Crystal & Symmetry & Functional & LSPR quality factor −ε′/ε″ (λ = 633 nm) \\
\hline
tetragonal CuPt2Y3 & P422 & ML-r²SCAN & 0.3 \\
Zr4CdN3 & P63/mmc & ML-r²SCAN & 0.3 \\
Pd8OSe2 & C2/m & ML-r²SCAN & 0.1 \\
orthorhombic Al4Au3Ge2Y2 & Cmmm & ML-r²SCAN & 0.2 \\